Estimates from a network trained on simulations for real and hypothetical materials (not simulated directly):

Calculations on a crystalline RhW/ZrO$_{2}$ stack with ML-r²SCAN (remark: a learned potential made the glass) yield an unrelaxed W$_{sep}$ of 2.9 J/m^2.
With ML-r²SCAN, we obtain for a Sb$_{3}$Nb/SiO$_{2}$ stack (remark: a learned potential made the glass) an unrelaxed W$_{sep}$ of 0.0 J/m^2.